Machine-learning estimates, not calculations

We ran surrogate r2SCAN+rVV10 on TiO2 (101) (P4_2/mnm) grown on hexagonal MoS2 (0001) and found that its work of separation is 0.4 J/m².

We ran surrogate r2SCAN+rVV10 on tetragonal CuAl2 (110) grown on cubic Na2Se (111) (remark: this method failed a lab check: work of separation) and found that its work of separation is 0.9 J/m².

We ran surrogate r2SCAN+rVV10 on fcc Ni (100) grown on stannite Ag2ZnSnS4 (001) (remark: this method failed a lab check: work of separation) and found that its work of separation is 2.3 J/m².

When tetragonal TaMoN (001) grown on orthorhombic LaRh (010) is calculated with surrogate r2SCAN+rVV10, the work of separation is 1.4 J/m².

When Pm-3m ErMg(111) on P-3m1 La2O3(0001) is calculated with surrogate r2SCAN+rVV10 (remark: this method failed a lab check: work of separation), the work of separation is 1.5 J/m².

We ran surrogate r2SCAN+rVV10 on fcc Pt (100) grown on cubic Ta3Al2C (100) and found that its work of separation is 5.7 J/m².

We ran surrogate r2SCAN+rVV10 on fcc Cu (110) grown on cubic MgRh2O4 (110) (remark: this method failed a lab check: work of separation) and found that its work of separation is 2.8 J/m².

When Pm-3m LiTl(110) on Pm-3m ScF3(100) is calculated with surrogate r2SCAN+rVV10 (remark: this method failed a lab check: work of separation), the work of separation is 0.8 J/m².

We ran surrogate r2SCAN+rVV10 on trigonal Sc2C (0001) grown on rhombohedral NiS (10-11) and found that its work of separation is 3.6 J/m².

We ran surrogate r2SCAN+rVV10 on a Cr (110)/B-terminated MgB2 (0001) stack (remark: this method has passed no lab check, and failed one on pairs that react) and found that its work of separation is 6 J/m².

We ran surrogate r2SCAN+rVV10 on spinel ZnCr2O4 (100) grown on kesterite Cu2ZnGeTe4 (001) and found that its work of separation is 1.2 J/m².

We ran surrogate r2SCAN+rVV10 on an Ir (111)/MgGa2O4 (001) stack (remark: this method failed a lab check: a work of adhesion's change between two substrates) and found that its work of separation is 1.1 J/m².

We ran surrogate r2SCAN+rVV10 on tetragonal W5Si3 (100) grown on trigonal Ti3O (10-10) and found that its work of separation is 3.9 J/m².

We ran surrogate r2SCAN+rVV10 on cubic YbHg (110) grown on orthorhombic Co2Si (100) and found that its work of separation is 3 J/m².

When rhombohedral Ga2O3 (0001) grown on rhombohedral ZnTiO3 (0001) is calculated with surrogate r2SCAN+rVV10, the work of separation is 2.3 J/m².

We ran surrogate r2SCAN+rVV10 on I41/amd Sn(101) on I-42d CuInS2(101) (remark: this method failed a lab check: work of separation) and found that its work of separation is 0.8 J/m².

When Cmcm BaPd(010) on Pnma YF3(010) is calculated with surrogate r2SCAN+rVV10 (remark: this method failed a lab check: work of separation), the work of separation is 0.4 J/m².

We ran surrogate r2SCAN+rVV10 on Pm-3m VIr3(111) on F-43m ZnS(110) (remark: this method failed a lab check: work of separation) and found that its work of separation is 1.8 J/m².

When cubic GaP (111)B grown on rhombohedral RbLaSe2 (0001) is calculated with surrogate r2SCAN+rVV10, the work of separation is 0.6 J/m².

When trigonal CaI2 (0001) grown on orthorhombic AlTaO4 (001) is calculated with surrogate r2SCAN+rVV10, the work of separation is 0.2 J/m².

We ran surrogate r2SCAN+rVV10 on Amm2 BaTiO3(010) on P4/nmm ThOS(001) and found that its work of separation is 1.1 J/m².

When tetragonal Mo5Si3 (110) grown on fcc Pd (110) is calculated with surrogate r2SCAN+rVV10, the work of separation is 4.9 J/m².

When Pm-3m ThRh3(111) on Pnma ScAlO3(110) is calculated with surrogate r2SCAN+rVV10 (remark: this method failed a lab check: work of separation), the work of separation is 1.6 J/m².

When P4/nmm AgLaOS(102) on Fd-3m Ge(100) is calculated with surrogate r2SCAN+rVV10, the work of separation is 1.3 J/m².